Estimated by a model fitted to DFT

* SrHfO₃ (001) (Pnma)/InGaP₂ (112) (P4̄m2) [zincblende (110)]: estimated r2SCAN+rVV10 work of separation 1.32 J/m²
* PrPt₂ (110) (Fd3̄m)/RuO₂ (100) (P4₂/mnm): estimated r2SCAN+rVV10 work of separation 3.61 J/m²
* I4/mcm Ta2Ni(110) on Fd-3m LiGa(111): estimated r2SCAN+rVV10 work of separation 2.95 J/m²
* Al₃Sc (111) coating on RuB₂ (210) (ruthenium diboride type): estimated r2SCAN+rVV10 (remark: this method has passed no lab check, and failed one on pairs that react) work of separation 3.07 J/m²
* I4/m Ti4O5(100) on Pnma PdSi(101): estimated r2SCAN+rVV10 work of separation 2.31 J/m²
* Sn (110) (I4₁/amd)/P₂O₅ (100) (Pnma): estimated r2SCAN+rVV10 (remark: this method failed a lab check: work of separation) work of separation 0.24 J/m²
* Hf (0001) (P6₃/mmc)/Sr₃P₂O₈ (011̄2) (R3̄m): estimated r2SCAN+rVV10 (remark: this method failed a lab check: work of separation) work of separation 1.51 J/m²
* TaN (101̄0) (P6̄2m)/Cd (0001) (P6₃/mmc): estimated r2SCAN+rVV10 work of separation 2.2 J/m²
* Fm-3m VH2(111) on Fm-3m CoSi2(110): estimated r2SCAN+rVV10 work of separation 2.73 J/m²
* Ca (001) coating on B-terminated W₂B (001) (CuAl2 type): estimated r2SCAN+rVV10 (remark: this method has passed no lab check, and failed one on pairs that react) work of separation 2.44 J/m²
* Ru (101̄1) (P6₃/mmc)/SrPd₂ (110) (Fd3̄m): estimated r2SCAN+rVV10 work of separation 3.12 J/m²
* P-3m1 Sc2C(01-11) on Fm-3m Rb2S(110): estimated r2SCAN+rVV10 (remark: this method failed a lab check: work of separation) work of separation 0.79 J/m²
* Hf₃Al₃C₅ (0001) (P6₃/mmc)/MgB₇ (001) (Imma): estimated r2SCAN+rVV10 (remark: this method failed a lab check: work of separation) work of separation 2.54 J/m²
* Co (100) (Fm3̄m)/V₅Si₃ (110) (I4/mcm): estimated r2SCAN+rVV10 work of separation 4.85 J/m²
* FePt (001) (P4/mmm)/FeAs₂ (010) (Pnnm): estimated r2SCAN+rVV10 (remark: this method failed a lab check: work of separation) work of separation 2.99 J/m²
* ScPt₃ (100) (Pm3̄m)/SrPd₅ (0001) (P6/mmm): estimated r2SCAN+rVV10 work of separation 4.03 J/m²
* Pmmn Ag3Sn(021) on P42/mnm TaO2(101): estimated r2SCAN+rVV10 work of separation 1.54 J/m²
* P63/mmc Ti(0001) on Pm-3m LaMg(100): estimated r2SCAN+rVV10 work of separation 2.49 J/m²
* PrPt₂ (110) (Fd3̄m)/YZn (100) (Pm3̄m): estimated r2SCAN+rVV10 work of separation 3.47 J/m²
* Mn₂Au (001) (I4/mmm)/Rb₂O (110) (Fm3̄m): estimated r2SCAN+rVV10 (remark: this method failed a lab check: work of separation) work of separation 1.21 J/m²
* Co₂FeAl (110) (Fm3̄m)/YSi (001) (Cmcm): estimated r2SCAN+rVV10 work of separation 2.68 J/m²
* NbSb₂ (001) (C2/m)/MgGeN₂ (010) (Pna2₁): estimated r2SCAN+rVV10 (remark: this method failed a lab check: work of separation) work of separation 2.45 J/m²
* Ba(110) on WO2(100) (tugarinovite structure): estimated r2SCAN+rVV10 (remark: this method has passed no lab check, and failed one on pairs that react) work of separation 1.63 J/m²
* ZnTe (110) (F4̄3m)/SrN₂O₆ (110) (Pa3̄): estimated r2SCAN+rVV10 work of separation 0.25 J/m²
* Ru (101̄1) (P6₃/mmc)/Mo₂B (001) (I4/mcm): estimated r2SCAN+rVV10 work of separation 6.14 J/m²
* I4/mcm Ta2Ni(101) on I4/mcm W5Si3(100): estimated r2SCAN+rVV10 work of separation 4.44 J/m²
* Pnma SrIn2O4(001) on Fm-3m SrS(100): estimated r2SCAN+rVV10 work of separation 0.87 J/m²
* Sb₂Te (0001) (P3̄m1)/TbHg (100) (Pm3̄m): estimated r2SCAN+rVV10 work of separation 2.52 J/m²
* Sc₂O₂S (0001) (P6₃/mmc)/BeO (0001)A (P6₃mc): estimated r2SCAN+rVV10 work of separation 1.07 J/m²
* Pm-3m FeRh(110) on Pnma TlAgTe(001): estimated r2SCAN+rVV10 (remark: this method failed a lab check: work of separation) work of separation 1.63 J/m²
* Pd(001) on GeO2(101) (rutile structure): estimated r2SCAN+rVV10 (remark: this method failed a lab check: a work of adhesion's change between two substrates) work of separation 1.56 J/m²
* R-3m CuAlO2(01-12) on Fm-3m SrO(100): estimated r2SCAN+rVV10 work of separation 0.76 J/m²